Estimated by a model fitted to DFT

compound, method, remark, interfacial work of separation [J/m²]
ThN(100) on Ta3AlC2(0001), estimated r2SCAN+rVV10, -, 2.5
Fm-3m Co2MnSi(110) on Im-3m Ta(100), estimated r2SCAN+rVV10, -, 4.23
P-421m BaTe3(001) on Fm-3m LiF(100), estimated r2SCAN+rVV10, -, 0.16
SrCaSi(001) on Rb2S(111), estimated r2SCAN+rVV10, -, 0.44
P-31m BaSb2O6(10-12) on I-42d CaGeN2(001), estimated r2SCAN+rVV10, -, 2.2
Ta3Al2C(100) on PtAl(110), estimated r2SCAN+rVV10, -, 3.82
PbS(100) on TiS2(0001), estimated r2SCAN+rVV10, -, 0.54
NbIr3(110) on CuBSe2(101), estimated r2SCAN+rVV10, this method failed a lab check: work of separation, 2.81
Fm-3m Au(111) on I4/mcm Nb5Ge3(211), estimated r2SCAN+rVV10, -, 3.07
Ti2InN(0001) on Ba2TiO4(001), estimated r2SCAN+rVV10, this method failed a lab check: work of separation, 1.41
TaP(001) on PdSb2(100), estimated r2SCAN+rVV10, -, 3.25
Nb3Al2C(100) on TaON(100), estimated r2SCAN+rVV10, this method failed a lab check: work of separation, 2.53
Pm-3n V3Sb(111) on Fm-3m Cu(111), estimated r2SCAN+rVV10, -, 3.24
P6/mmm LaCu2(10-10) on P63/mmc Ru(0001), estimated r2SCAN+rVV10, -, 3.49
Cu(001) on top of SrO(110) (rock salt type), estimated r2SCAN+rVV10, this method failed a lab check: a work of adhesion's change between two substrates, 1.38
R3m GeTe(11-20) on Pbcn Rh2S3(010), estimated r2SCAN+rVV10, -, 1.07
CuGaSe2(110) on SrF2(110), estimated r2SCAN+rVV10, -, 0.66
Pm-3m TmMg(100) on Cmcm HfTe5(010), estimated r2SCAN+rVV10, -, 2.39
Pnma FeB(110) on Pnnm CaCl2(100), estimated r2SCAN+rVV10, this method failed a lab check: work of separation, 0.54
FePt(001) on Ca(110), estimated r2SCAN+rVV10, -, 2.98
Ge2ON2(010) on AlN(10-10), estimated r2SCAN+rVV10, -, 3.87
W5Si3(110) on IrO2(101), estimated r2SCAN+rVV10, -, 3.92
Ce(111) on top of YB6(111) (calcium hexaboride type), estimated r2SCAN+rVV10, "this method has passed no lab check, and failed one on pairs that react", 2.48
Fm-3m KI(100) on P-62m CaAgAs(10-10), estimated r2SCAN+rVV10, -, 0.52